Estimated by a model fitted to DFT

We ran surrogate HSE06 hybrid DFT on Te substituting for C next to interstitial C in 3C-silicon carbide (space group F$\bar{4}$3m) and found that its binding energy E$_{b}$ (positive = bound) for n-type limit, E$_{F}$ = E$_{c}$ is 2.48 eV.
We ran ML-predicted HSE06 hybrid DFT on Be on Ga's site next to interstitial O in beta-Ga2O3 (space group C2/m) (remark: shallow levels aren't counted) and found that its (+/0) charge transition level above the VBM is 1.02 eV.
We ran surrogate HSE06 hybrid DFT on interstitial Cr next to interstitial Cu in zinc-blende Si$_{0.5}$Ge$_{0.5}$ (chemically ordered alloy) (remark: shallow levels aren't counted) and found that its (+/0) charge transition level above the VBM is 0.81 eV.
We ran ML-HSE06 hybrid DFT on N substituting for O next to S substituting for O in corundum (aluminum oxide) (remark: shallow levels aren't counted) and found that its (4+/3+) charge transition level above the VBM is 0.37 eV.